# Learned estimates of DFT results for known or invented materials (not calculations)

1. barium palladium indium phosphide Ba2Pd6InP (space group R-3m, #166): ML-r2SCAN interband ε2 (0.5 eV) 48
2. Ag-Pt-Ni compound Ag2Pt4Ni9 (space group P-3m1, #164): ML-r2SCAN interband ε2 (0.5 eV) 113
3. La4Y6Sb5Se5 (space group R-3m, #166): ML-r2SCAN+rVV10 interband ε2 (0.5 eV) 20.1
4. Y-Rh-Ni compound Y2RhNi2 (space group C2/m, #12): ML-r2SCAN interband ε2 (0.5 eV) 62